Wherever a method is named below, the value is a machine-learned estimate of what it would give, not a calculation or measurement. Some random noise has been added.

In the case of zinc-blende CdTe containing an interstitial Ag atom and Cu on the Cd sublattice as nearest neighbours (remark: all defects neutral), the pair binding energy from estimated HSE06 is about 1.3 eV.
We consider Sb at a site normally held by Si at the boundary between SiGe(001) and a film of Os (hcp) (remark: an idealized interface), for which the estimated r2SCAN segregation energy per dopant atom is about -0.5 eV.
The short answer is that the estimated HSE06 complex binding energy (sum of the two neutral formation energies minus that of the neutral pair) for interstitial Cu and the S-on-O substitution on neighbouring sites in rutile GeO2 is 0.08 eV.
What does estimated r2SCAN+rVV10 give for the work of adhesion (energy per area to part the interface into relaxed surfaces, leaving the impurity where the energy is lower) of Cu(001) on Al-ended V2AlC(0001) (211 MAX structure) with an amount of P equivalent to 1/3 ML where the two meet (remark: this method has passed no lab check, and failed one on pairs that react)? 1.84 J/m².
This section concerns the Sn2Ge2V cluster in Si (Fd-3m), whose total neutral-cluster binding energy in estimated HSE06 is 2.8 eV.
Note that the estimated HSE06 defect-defect binding energy for substitutional Nb in the first coordination shell of Ti on a host lattice site in Ge (Fd-3m) (remark: all defects neutral) is 0.79 eV.
As for a single Ni interstitial located at the Si(001)/amorphous TaYO4 boundary (remark: an idealized interface; a learned potential made the glass), the interface segregation energy (lowest-energy interface site minus semiconductor bulk site) with estimated r2SCAN comes out at -0.34 eV.
Estimated segregation energy for the C-on-Ge substitution sitting between the Bi film and the Ge(001) surface (remark: an idealized interface) (estimated r2SCAN): 0.0 eV.
This section concerns germanium containing one Mn atom in an interstitial position attached to a monovacancy with one Mg substituted in its first shell, whose neutral-interstitial binding energy in estimated HSE06 is 2.0 eV.
We consider the nearest-neighbour pair of Ru substituting for Si and Li on the Si sublattice in SiGe, for which the estimated HSE06 association energy (energy released on pairing, with all species neutral) is about 0.4 eV.
Within the estimated r2SCAN approximation, the interfacial segregation energy for N occupying one Si site at the boundary between Si(001) and a film of Er (remark: an idealized interface) takes the value -3.1 eV.
In this work, the defect binding energy (pair and separate parts all uncharged, positive means bound) for a pair of adjacent defects in bulk 2H-WS2 comprising an extra Sc atom between lattice sites and the Ba-on-W substitution at the estimated HSE06 level is about 2.07 eV.
Result for the vacancy-centred BAsV cluster in germanium, estimated HSE06 level, overall cluster binding energy (all species neutral, positive when more stable than the fully separated parts): 1.9 eV.
With the estimated r2SCAN functional, the relaxed work of separation for the CuPd(110)-on-delafossite-type PdCoO2(01-12) interface carrying an amount of Zr equivalent to 0.88 ML (remark: not checked against measurements) works out to 1.7 J/m².
System: the Cl-on-O substitution and an extra B atom between lattice sites in adjacent positions in the Si2N2O lattice (remark: all defects neutral); functional: estimated HSE06; binding energy: about -0.04 eV.
